| crystal | theory | remark | result |
|---|---|---|---|
| GaAs0.0625Sb0.9375/In0.875Al0.125P on In0.75Al0.25As(110) | ML-HSE06+SOC | this method failed a lab check | conduction-band offset (In0.875Al0.125P minus GaAs0.0625Sb0.9375) -0.43 eV |
| Si/Al0.9375In0.0625As, (001) orientation, at the in-plane lattice constant of Si0.5Ge0.5 | ML-HSE06+SOC | this method failed a lab check | conduction-band offset (In0.0625Al0.9375As minus Si) 0.51 eV |
| AlSb0.9375As0.0625/AlSb0.75As0.25, (001) orientation, at the in-plane lattice constant of In0.125Ga0.875Sb | ML-HSE06+SOC | this method failed a lab check | conduction-band offset (AlAs0.25Sb0.75 minus AlAs0.0625Sb0.9375) -0.20 eV |
| Cd0.875Zn0.125S/Mg0.3125Hg0.6875S, (001) orientation, at the in-plane lattice constant of InP | ML-HSE06+SOC | this method failed a lab check | conduction-band offset (Hg0.6875Mg0.3125S minus Zn0.125Cd0.875S) -0.57 eV |
| Sn0.0625Ge0.9375/Ge0.5Si0.5, (110) orientation, at the in-plane lattice constant of Si | ML-HSE06+SOC | this method failed a lab check | conduction-band offset (Si0.5Ge0.5 minus Ge0.9375Sn0.0625) 0.10 eV |
| ZnS0.125Se0.375Te0.5/In0.8125Ga0.1875As0.0625P0.9375, (110) orientation, at the in-plane lattice constant of GaP0.375Sb0.625 | ML-HSE06+SOC | this method failed a lab check | conduction-band offset (In0.8125Ga0.1875As0.0625P0.9375 minus ZnS0.125Se0.375Te0.5) -0.59 eV |
| In0.0625Al0.8125Ga0.125As/ZnTe0.0625Se0.9375, (001) orientation, at the in-plane lattice constant of GaAs | ML-HSE06+SOC | this method failed a lab check | conduction-band offset (ZnSe0.9375Te0.0625 minus In0.0625Al0.8125Ga0.125As) -0.20 eV |
| In0.25Ga0.75As0.6875Sb0.3125/Al0.1875In0.8125P, (001) orientation, at the in-plane lattice constant of GaP | ML-HSE06+SOC | this method failed a lab check | conduction-band offset (In0.8125Al0.1875P minus In0.25Ga0.75As0.6875Sb0.3125) 0.11 eV |
| AlP/Al0.1875Ga0.8125P on GaAs(001) | ML-HSE06+SOC | this method failed a lab check | conduction-band offset (Al0.1875Ga0.8125P minus AlP) 0.31 eV |
| Si0.875Ge0.03125Sn0.09375/Ge, (001) orientation, at the in-plane lattice constant of Ge | ML-HSE06+SOC | this method failed a lab check | conduction-band offset (Ge minus Si0.875Ge0.03125Sn0.09375) 0.54 eV |
| Ga0.75In0.25As/Zn0.125Mg0.875S0.875Se0.125, (001) orientation, at the in-plane lattice constant of Ge | ML-HSE06+SOC | this method failed a lab check | conduction-band offset (Zn0.125Mg0.875S0.875Se0.125 minus In0.25Ga0.75As) 0.71 eV |
| Ga0.1875Al0.8125P/GaP0.625As0.375, (110) orientation, at the in-plane lattice constant of GaAs | ML-HSE06+SOC | this method failed a lab check | conduction-band offset (GaAs0.375P0.625 minus Al0.8125Ga0.1875P) 0.28 eV |
| GaSb/InAs0.1875P0.5Sb0.3125, (001) orientation, at the in-plane lattice constant of GaSb | ML-HSE06+SOC | this method failed a lab check | conduction-band offset (InAs0.1875P0.5Sb0.3125 minus GaSb) -0.56 eV |
| GaSb0.5625As0.4375/AlSb0.875As0.125, (001) orientation, at the in-plane lattice constant of GaAs0.3125Sb0.6875 | ML-HSE06+SOC | this method failed a lab check | conduction-band offset (AlAs0.125Sb0.875 minus GaAs0.4375Sb0.5625) 0.53 eV |
| ZnO/In0.125Al0.625Ga0.25N on AlN(0001) | ML-HSE06+SOC | this method failed a lab check | conduction-band offset (In0.125Al0.625Ga0.25N minus ZnO) 0.70 eV |
| Al0.5625Ga0.4375N/In0.125Al0.5625Ga0.3125N on ZnO(0001) | ML-HSE06+SOC | this method failed a lab check | conduction-band offset (In0.125Al0.5625Ga0.3125N minus Al0.5625Ga0.4375N) -0.35 eV |